Surrogate-model predictions for possibly hypothetical materials (not simulated directly).

When Y4Ti2CuO11 (Pnma) is calculated with ML-r²SCAN, the widest phonon gap is 13 cm-1.

When YW2 (Fd-3m) is calculated with ML-r²SCAN, the widest phonon gap is 0 cm-1.

When MgF2 (P-62m) is calculated with ML-r2SCAN+U, the widest phonon gap is 0 cm-1.

When BaFe(PO4)2 (C2/m) is calculated with ML-r2SCAN+U, the widest phonon gap is 230 cm-1.

We ran ML-r²SCAN on Mo19N27 (P31m) and found that its widest phonon gap is 56 cm-1.

When Cs2GeAs2 (Ibam) is calculated with ML-r2SCAN+rVV10, the widest phonon gap is 28 cm-1.

We ran ML-r²SCAN on Zr2IrZnBi2 (I-42d) and found that its widest phonon gap is 6 cm-1.

We ran ML-r²SCAN on YLaO2Te (P21/m) and found that its widest phonon gap is 18 cm-1.

When BaZr3Cu6Se11 (P-1) is calculated with ML-r²SCAN, the widest phonon gap is 7 cm-1.

When Na2Ti3Br8 (C2/m) is calculated with ML-r2SCAN+U, the widest phonon gap is 12 cm-1.

We ran ML-r2SCAN+rVV10 on Ra2Se3 (Cmc21) and found that its widest phonon gap is 30 cm-1.

When Fe6Ni7 (R-3m) is calculated with ML-r²SCAN, the widest phonon gap is 0 cm-1.

We ran ML-r²SCAN on Ca2HgTi (Cmcm) and found that its widest phonon gap is 11 cm-1.

When arsenic(V) fluoride (C2/c) is calculated with ML-r2SCAN+rVV10, the widest phonon gap is 109 cm-1.

We ran ML-r²SCAN on Na3CrB4O9 (P312) and found that its widest phonon gap is 156 cm-1.